Learned estimates of DFT results for materials that may not exist (not simulated directly)

At the ML-hybrid DFT (HSE06) level, ThSmFeB<sub>3</sub> in Pbam shows an enthalpy of formation of -0.40 eV/atom.
At the ML-DFT (r2SCAN) level, Hf<sub>4</sub>Zr<sub>9</sub>Ti<sub>3</sub>Pd<sub>3</sub>Rh in Cm shows an enthalpy of formation of -0.29 eV/atom.
At the ML-DFT (r2SCAN) level, Ca<sub>3</sub>MgO<sub>4</sub> in Pm-3m shows an enthalpy of formation of -3.04 eV/atom.
According to ML-r2SCAN+rVV10, In<sub>4</sub>Bi<sub>3</sub>P in P-43m has an enthalpy of formation of -0.05 eV/atom.
At the ML-DFT (r2SCAN) level, Mn<sub>3</sub>Ga<sub>2</sub>IrAu<sub>8</sub> in P1 shows an enthalpy of formation of -0.20 eV/atom.
According to ML-DFT (r2SCAN), RhZnP in Pnma has an enthalpy of formation of -0.45 eV/atom.
At the ML-DFT (r2SCAN) level, Ba<sub>2</sub>PdTeO<sub>6</sub> in P2<sub>1</sub> shows an enthalpy of formation of -1.93 eV/atom.
According to ML-DFT (r2SCAN), CuMgOF2 in Pnnm has an enthalpy of formation of -2.46 eV/atom.
At the ML-DFT (r2SCAN) level, Er2Zn5Al in I4/mmm shows an enthalpy of formation of -0.33 eV/atom.
According to ML-DFT (r2SCAN), Ta<sub>3</sub>Cu<sub>4</sub>Sn<sub>4</sub>Se in C2/m has an enthalpy of formation of -0.06 eV/atom.
According to ML-DFT (r2SCAN), Y<sub>2</sub>Cu<sub>4</sub>AlGe<sub>3</sub> in P-4m2 has an enthalpy of formation of -0.54 eV/atom.
According to ML-HSE06+D3, Rb<sub>3</sub>YAc<sub>2</sub>Te<sub>6</sub> in C2/m has an enthalpy of formation of -1.68 eV/atom.
According to ML-r2SCAN+U, RbVMo2Se8 in P-3m1 has an enthalpy of formation of -0.69 eV/atom.
According to ML-DFT (r2SCAN), Ti15In2FeC12 in Cmmm has an enthalpy of formation of -0.84 eV/atom.
At the ML-B3LYP level, MnGeO4 in P42/mnm shows an enthalpy of formation of -1.81 eV/atom.
According to ML-r2SCAN+U, HgSr<sub>2</sub>TiO<sub>5</sub> in P4/ncc has an enthalpy of formation of -2.66 eV/atom.